Output of a DFT surrogate for real and hypothetical materials (not simulated directly).

When tantalum ditelluride (TaTe₂) in #12 is calculated with ML-r²SCAN+rVV10, the max. phonon frequency is 214 cm^-1.
When sodium lutetium fluoride (NaLuF₄) in #70 is calculated with ML-r2SCAN, the max. phonon frequency is 514 cm^-1.
When NiPdTiSe₄ in #8 is calculated with ML-r2SCAN, the max. phonon frequency is 290 cm^-1.
We ran ML-r2SCAN on AuS₂N₇ in #2 and found that its max. phonon frequency is 2013 cm^-1.
When Gd6WO12 in R-3 is calculated with ML-r2SCAN, the max. phonon frequency is 772 cm^-1.
When Ba₂SrSb₂ in #164 is calculated with ML-r²SCAN+rVV10, the max. phonon frequency is 143 cm^-1.
We ran ML-r²SCAN+rVV10 on Ba₃TaAs₃O in #62 and found that its max. phonon frequency is 685 cm^-1.
When Zr₂CoGe₄ in #63 is calculated with ML-r2SCAN, the max. phonon frequency is 289 cm^-1.
We ran ML-r2SCAN on Na₂RuF₆ in #136 and found that its max. phonon frequency is 646 cm^-1.
We ran ML-r2SCAN on Ba3La2O5Te in P21/m and found that its max. phonon frequency is 569 cm^-1.
When Cs₂Mg₃S₄ in #72 is calculated with ML-r²SCAN+rVV10, the max. phonon frequency is 422 cm^-1.
When YCuS₂ in #20 is calculated with ML-r2SCAN, the max. phonon frequency is 359 cm^-1.